Formula, Functional, Remark, Interfacial work of separation [J/m2]
V₂O₅(001) [P2₁/m] with a BaNb₇O₉(001) [P4/mmm] overlayer, ML-r²SCAN+rVV10, this method failed a lab check, 1.81
BN(0001) [P6₃/mmc] with a ZnF₂(100) [P4₂/mnm] overlayer, ML-r²SCAN+rVV10, this method failed a lab check, 0.23
"Zr₉S₂(001) [I4₁/amd] with a CuAl(112̄) [C2/m] overlayer, fit 3", ML-r²SCAN+rVV10, this method failed a lab check, 3.46
"LaBO₃(011) [Pnma] with a ScGe₂(010) [Cmcm] overlayer, fit 2", ML-r²SCAN+rVV10, this method failed a lab check, 1.03
"P63/mmc Er(0001) on Pnma GeSe(100), fit 2", ML-r²SCAN+rVV10, this method failed a lab check, 2.41
Cu₂HgSiTe₄(001) [I4̄2m] with a Cu₃Ge(001) [Pmmn] overlayer, ML-r²SCAN+rVV10, this method failed a lab check, 0.87
TiN(100) [Fm3̄m] with a TiRu(100) [Pm3̄m] overlayer, ML-r²SCAN+rVV10, this method failed a lab check, 4.65
RuP₂(010) [Pnnm] with a Ti(0001) [P6₃/mmc] overlayer, ML-r²SCAN+rVV10, this method failed a lab check, 4.19
ZrOS(110) [P2₁3] with an YSF(0001) [P6₃/mmc] overlayer, ML-r²SCAN+rVV10, this method failed a lab check, 1.28
KO(111) [Cmce] with a WTe₂(001) [Pmn2₁] overlayer, ML-r²SCAN+rVV10, this method failed a lab check, 0.33
ZnSnAs₂(110) [I4̄2d] with a K₂SO₄(100) [Pnma] overlayer, ML-r²SCAN+rVV10, this method failed a lab check, 0.36
BaMg₂Bi₂(0001) [P3̄m1] with a CsCuO(100) [Cmcm] overlayer, ML-r²SCAN+rVV10, this method failed a lab check, 0.73
Pnma SnS(100) on P42/mnm TiO2(100), ML-r²SCAN+rVV10, this method failed a lab check, 0.32
Mo₂C(010) [Pbcn] with a Ca₃Ti₂O₇(100) [Cmc2₁] overlayer, ML-r²SCAN+rVV10, this method failed a lab check, 2.44
"Au(111) [Fm3̄m] with a LaRh₂(100) [Fd3̄m] overlayer, fit 2", ML-r²SCAN+rVV10, this method failed a lab check, 2.85
Nb₂GaC(0001) [P6₃/mmc] with a HfRu(110) [Pm3̄m] overlayer, ML-r²SCAN+rVV10, this method failed a lab check, 4.94
PtGe(001) [Pnma] with a BaTiF₆(112̄0) [R3̄m] overlayer, ML-r²SCAN+rVV10, this method failed a lab check, 0.33
TiC(100) [Fm3̄m] with a SrSnO₃(001) [Pnma] overlayer, ML-r²SCAN+rVV10, this method failed a lab check, 1.90
Ac₂O₃(0001) [P3̄m1] with a PbS(111) [Fm3̄m] overlayer, ML-r²SCAN+rVV10, this method failed a lab check, 0.44
"P-3m1 Nd2O2Se(0001) on P-4m2 CdZnTe2(001) [zincblende (100)], fit 3", ML-r²SCAN+rVV10, this method failed a lab check, 0.60
Cu₃TaTe₄(100) [P4̄3m] with an YGe₃(010) [Cmcm] overlayer, ML-r²SCAN+rVV10, this method failed a lab check, 1.33
"CaF₂(111) [Fm3̄m] with a Mo(100) [Im3̄m] overlayer, fit 3", ML-r²SCAN+rVV10, this method failed a lab check, 0.74
AgGaS₂(103) [I4̄2d] with an Al(111) [Fm3̄m] overlayer, ML-r²SCAN+rVV10, this method failed a lab check, 1.15
"BaSnO₃(110) [Pm3̄m] with an AgCuS(110) [Cmcm] overlayer, fit 3", ML-r²SCAN+rVV10, this method failed a lab check, 0.94